Machine-learning estimates, not calculations

| Formula | Functional | Remark | Result |
|---|---|---|---|
| Pm-3m HfIr3(110) on Pnma FeB(210) | surrogate r2SCAN+rVV10 | - | work per unit area to separate the interface into two free surfaces 4.65 J/m^2 |
| P-3m1 Co2AlSi2(0001) on R-3c Al6Ge5(11-20) | surrogate r2SCAN+rVV10 | this method failed a lab check: work of separation | work per unit area to separate the interface into two free surfaces 2.43 J/m^2 |
| Nb₂C(01−11) covered by Rh(001) | surrogate r2SCAN+rVV10 | this method has passed no lab check, and failed one on pairs that react | reversible work per unit area to separate the interface into two free surfaces 4.9 J/m^2 |
| cubic Na₂S(110) on a cubic ZnAl₂O₄(110) substrate | surrogate r2SCAN+rVV10 | - | work per unit area to separate the interface into two free surfaces 0.95 J/m^2 |
| hexagonal MoC(10-10) on an orthorhombic FeP₂(010) substrate | surrogate r2SCAN+rVV10 | this method failed a lab check: work of separation | work per unit area to separate the interface into two free surfaces 2.86 J/m^2 |
| zircon-type ThSiO₄(110) on a rhombohedral Y₆WO₁₂(01-12) substrate | surrogate r2SCAN+rVV10 | - | work per unit area to separate the interface into two free surfaces 1.65 J/m^2 |
| Co(0001) on OsB2(110) (ruthenium diboride structure) | surrogate r2SCAN+rVV10 | this method has passed no lab check, and failed one on pairs that react | reversible work per unit area to separate the interface into two free surfaces 3.93 J/m^2 |
| hexagonal YB₂(11-20) on a cubic MgAl₂O₄(110) substrate | surrogate r2SCAN+rVV10 | this method failed a lab check: work of separation | work per unit area to separate the interface into two free surfaces 2.62 J/m^2 |
| cubic CaS(100) on a cubic FeSi(100) substrate | surrogate r2SCAN+rVV10 | - | work per unit area to separate the interface into two free surfaces 1.02 J/m^2 |
| cubic Co₂MnSi(111) on a tetragonal PrSF(001) substrate | surrogate r2SCAN+rVV10 | this method failed a lab check: work of separation | work per unit area to separate the interface into two free surfaces 1.95 J/m^2 |
| rhombohedral GeTe(11-20) on a trigonal MgI₂(0001) substrate | surrogate r2SCAN+rVV10 | - | work per unit area to separate the interface into two free surfaces 0.18 J/m^2 |
| cubic TiC(100) on a face-centered cubic Al(100) substrate | surrogate r2SCAN+rVV10 | - | work per unit area to separate the interface into two free surfaces 2.41 J/m^2 |
| Mo₂N(100) covered by Re(0001) | surrogate r2SCAN+rVV10 | this method has passed no lab check, and failed one on pairs that react | reversible work per unit area to separate the interface into two free surfaces 4.09 J/m^2 |
| orthorhombic InS(010) on a L-Mg₂NF(101) substrate | surrogate r2SCAN+rVV10 | - | work per unit area to separate the interface into two free surfaces 0.79 J/m^2 |
| orthorhombic YAlO₃(001) on a ReO3-type UO₃(110) substrate | surrogate r2SCAN+rVV10 | - | work per unit area to separate the interface into two free surfaces 1.41 J/m^2 |
| cubic Ge(111) on a monoclinic Y₂Si₂O₇(110) substrate | surrogate r2SCAN+rVV10 | - | work per unit area to separate the interface into two free surfaces 0.81 J/m^2 |